Machine-learning estimates, not calculations

Compound; Method; Remark; Work per unit area to separate the interface into two free surfaces [J m-2]
MgB2(10-11) grown on Ca2PI(0001); surrogate r2SCAN+rVV10; this method failed a lab check: work of separation; 0.27
LaMg2(110) grown on LaNi2(100); surrogate r2SCAN+rVV10; -; 2.4
ThN(100) grown on MgI2(0001); surrogate r2SCAN+rVV10; this method failed a lab check: work of separation; 0.52
MgBe2N2(0001) grown on Mg2GeO4(111); surrogate r2SCAN+rVV10; -; 1.57